HfPd₃/N-terminated diamond(111) interface by ML-r2SCAN with HSE06 band edges (remark: this method failed a lab check) -> electron barrier 1.0 eV
Ti3Au on AlP(001) by ML-r2SCAN with HSE06 band edges (remark: this method failed a lab check) -> electron barrier 0.5 eV
MoP/InP(100) interface by ML-r2SCAN with HSE06 band edges (remark: this method failed a lab check) -> electron barrier 0.4 eV
LaPb3 on CdTe(001) by ML-r2SCAN with HSE06 band edges (remark: this method failed a lab check) -> electron barrier -0.1 eV
NiZn/β-Ga₂O₃(001) interface by ML-r2SCAN with HSE06 band edges (remark: this method failed a lab check) -> electron barrier 0.8 eV
VIr3 on ZnO(10-10) by ML-r2SCAN with HSE06 band edges (remark: this method failed a lab check) -> electron barrier -0.1 eV
C₄₉-TiSi₂/N-terminated diamond(111) interface by ML-r2SCAN with HSE06 band edges (remark: this method failed a lab check) -> electron barrier 1.7 eV
Y₂In/AlGaN₂(101̄0) interface by ML-r2SCAN with HSE06 band edges (remark: this method failed a lab check) -> electron barrier 1.8 eV
Zr₂Rh/InAlAs₂(110) interface by ML-r2SCAN with HSE06 band edges (remark: this method failed a lab check) -> electron barrier 0.4 eV
RuB2 on O-terminated diamond(110) by ML-r2SCAN with HSE06 band edges (remark: this method failed a lab check) -> electron barrier 3.2 eV
Ni₃Si/AlSb(001) interface by ML-r2SCAN with HSE06 band edges (remark: this method failed a lab check) -> electron barrier 1.0 eV
MgY/AlGaN₂(101̄0) interface by ML-r2SCAN with HSE06 band edges (remark: this method failed a lab check) -> electron barrier 1.7 eV
MoSi2 on ZnO(0001) by ML-r2SCAN with HSE06 band edges (remark: this method failed a lab check) -> electron barrier -0.6 eV
TiTe/Ge(110) interface by ML-r2SCAN with HSE06 band edges (remark: this method failed a lab check) -> electron barrier 0.5 eV
Nb₆C₅/Si(110) interface, with segregated Ti by ML-r2SCAN with HSE06 band edges (remark: this method failed a lab check) -> electron barrier 0.4 eV
Hf₅Sn₃/6H-SiC(0001̄) interface by ML-r2SCAN with HSE06 band edges (remark: this method failed a lab check) -> electron barrier 1.0 eV
PdTe/Si(100) interface by ML-r2SCAN with HSE06 band edges (remark: this method failed a lab check) -> electron barrier 0.6 eV
Hf3Si2 on Cd2SeTe(001) by ML-r2SCAN with HSE06 band edges (remark: this method failed a lab check) -> electron barrier 0.0 eV
Ni₂B/InP(100) interface by ML-r2SCAN with HSE06 band edges (remark: this method failed a lab check) -> electron barrier 0.4 eV
Na/N-terminated diamond(100) interface by ML-r2SCAN with HSE06 band edges (remark: this method failed a lab check) -> electron barrier 3.1 eV
AuPb₃/InGaAs₂(001) interface by ML-r2SCAN with HSE06 band edges (remark: this method failed a lab check) -> electron barrier 0.1 eV
Nb₃Rh/CdZnTe₂(110) interface by ML-r2SCAN with HSE06 band edges (remark: this method failed a lab check) -> electron barrier 0.4 eV
Ga/ZnO(0001) interface by ML-r2SCAN with HSE06 band edges (remark: this method failed a lab check) -> electron barrier -0.1 eV
Hf₃Ge₂/GaN(101̄0) interface by ML-r2SCAN with HSE06 band edges (remark: this method failed a lab check) -> electron barrier 0.7 eV